Surrogate-model predictions

* NaYS2 (0001) (R-3m) grown on Ca4As2O (101) (I4/mmm): ML-r2SCAN+rVV10 ideal work of separation (W_sep) 0.88 J/m2
* Ba4Ta2O9 (10-12) (P63/m) grown on InGaSb2 (001) (P-4m2) [zincblende (100)]: ML-r2SCAN+rVV10 ideal work of separation (W_sep) 0.77 J/m2